Approximate values: calculated results with some random noise added.

Approximate HSE06 hybrid DFT puts the E$_b$ (Fermi level at the host's own trapped hole's level, energy cost of separating the pair) for Ca on Ga's site next to Zr on Ga's site in beta-Ga2O3 (C2/m) at -0.15 eV.
For a system consisting of the C$_\text{N}$–Mg$_\text{B}$ complex in BN (F$\bar{4}$3m, cubic), the approximate HSE06 hybrid DFT E$_b$ ((C$_\text{N}$-Mg$_\text{B}$)$^{-2}$ from C$_\text{N}^{-1}$ + Mg$_\text{B}^{-1}$, energy cost of separating the pair) is about -2.2 eV.
This section concerns the Ag$_\text{Zn}$–Al$_\text{Zn}$ complex in zinc-blende ZnS, whose E$_b$ (Fermi energy at the conduction band edge, energy cost of separating the pair) in approximate HSE06 hybrid DFT is about 0.89 eV.
For Be on Ga's site next to a vacancy of Ga in beta-Ga2O3 (C2/m) (remark: Be_Ga–v_Ga(-4) may not be converged; Be_Ga–v_Ga can rearrange into a lower defect; v_Ga can rearrange into a lower defect), we find the approximate HSE06 hybrid DFT E$_b$ ((Be$_\text{Ga}$-V$_\text{Ga}$)$^{-4}$ from Be$_\text{Ga}^{-1}$ + V$_\text{Ga}^{-3}$, energy cost of separating the pair) to be -0.63 eV.
Modelling the P$_\text{Ge}$–Si$_\text{Ge}$ complex in hexagonal GeO$_2$ with approximate PBE0, one finds that the E$_b$ ((P$_\text{Ge}$-Si$_\text{Ge}$)$^{+1}$ from P$_\text{Ge}^{+1}$ + Si$_\text{Ge}^{0}$, energy cost of separating the pair) is about 0.3 eV.
